Values estimated by a neural network for known or invented materials (not first-principles results).

Compound  Space group  Case  Functional  Electron effective mass [m_0]
orthorhombic BaZnCl<sub>4</sub> (barium zinc chloride)  Pnna  -  ML-r2SCAN+rVV10  0.49
monoclinic Zn(BF<sub>4</sub>)<sub>2</sub>  C2/c  -  ML-r2SCAN+rVV10  0.78
C26H29PdNO3  P1  -  ML-r2SCAN+rVV10  12.4
monoclinic C<sub>2</sub>H<sub>2</sub>RbN<sub>9</sub>  P2<sub>1</sub>/c  -  ML-r2SCAN+rVV10  15.7
trigonal Li<sub>2</sub>Sn(BO<sub>3</sub>)<sub>2</sub>  P-3  -  ML-r2SCAN+rVV10  0.69
triclinic Rb<sub>3</sub>LiWO<sub>5</sub> (rubidium lithium tungsten oxide)  P-1  -  ML-r2SCAN  2.8
tetragonal BeSi<sub>5</sub>As<sub>2</sub>  P-4m2  -  ML-r2SCAN  0.30
triclinic C<sub>22</sub>H<sub>15</sub>I<sub>2</sub>O<sub>6</sub>P  P1  -  ML-r2SCAN+rVV10  8.5
orthorhombic Ba<sub>7</sub>SrMg<sub>16</sub>Cr<sub>8</sub>N<sub>32</sub>  Pmn2<sub>1</sub>  -  ML-r2SCAN  6.3
monoclinic Li<sub>16</sub>H<sub>8</sub>F<sub>6</sub>O<sub>2</sub>  P2<sub>1</sub>/c  -  ML-r2SCAN+rVV10  1.36
CsSn(C2Se4)2·5H2O  P21/m  -  ML-r2SCAN+U+rVV10  2.25
CrIF2  C2/m  -  ML-r2SCAN+U+rVV10  1.83
Cs6UPa2Te9  P-3  -  ML-r2SCAN+rVV10  8.7
monoclinic Ba<sub>6</sub>Bi<sub>2</sub>CoO (barium bismuth cobalt oxide)  P2<sub>1</sub>/c  -  ML-r2SCAN+rVV10  0.77
orthorhombic KFr<sub>2</sub>As (potassium francium arsenide)  Pmmn  -  ML-r2SCAN+rVV10  0.154
C16H10AgClTl4O6  P-1  -  ML-r2SCAN+rVV10  2.9
Fr3MoCl7  P4/mbm  -  ML-r2SCAN+U+rVV10  7.3
rhombohedral SrCaZn<sub>2</sub>Se<sub>2</sub>O<sub>2</sub>  R3m  -  ML-r2SCAN  0.230
SbB3O6  R3  -  ML-r2SCAN+U  1.42
monoclinic Al<sub>2</sub>Si<sub>2</sub>O<sub>7</sub>  C2/c  carriers: electrons  ML-HSE06 with spin-orbit coupling where it matters, over all directions  0.45
orthorhombic RbMoN<sub>3</sub>F<sub>3</sub>  Imma  -  ML-r2SCAN+U+rVV10  5.3
monoclinic Ni2NaRbCl6  P21/c  -  ML-r2SCAN+rVV10  24.1
Ba3WO6  Cc  -  ML-r2SCAN  1.28
monoclinic Cs-Rb-Cd-Pb compound CsRbCdPb  P2<sub>1</sub>/m  -  ML-r2SCAN  0.57
K7CaY2Bi15O30  R32  -  ML-r2SCAN  0.72
triclinic C<sub>20</sub>H<sub>20</sub>Cl<sub>2</sub>ScN<sub>4</sub>O<sub>2</sub>  P-1  -  ML-r2SCAN+rVV10  10.6
monoclinic C<sub>6</sub>H<sub>4</sub>Au<sub>2</sub>Cl<sub>6</sub>N<sub>2</sub>S<sub>2</sub>  C2/c  -  ML-r2SCAN+rVV10  4.0
monoclinic Rb<sub>2</sub>BaCd<sub>2</sub>Te<sub>4</sub> (rubidium barium cadmium telluride)  C2/m  -  ML-r2SCAN+rVV10  0.29
Ba2Sc2Se5  C2/c  -  ML-r2SCAN  1.05
rhombohedral NaAgMn<sub>2</sub>Cl<sub>6</sub> (sodium silver manganese chloride)  R3  -  ML-r2SCAN+U+rVV10  0.49
monoclinic Sn<sub>6</sub>H<sub>4</sub>Ag<sub>2</sub>PNSe<sub>6</sub>  P2<sub>1</sub>  -  ML-r2SCAN+rVV10  0.60
tetragonal Cs<sub>2</sub>SrTaO<sub>4</sub>F  P4/nmm  -  ML-r2SCAN  0.65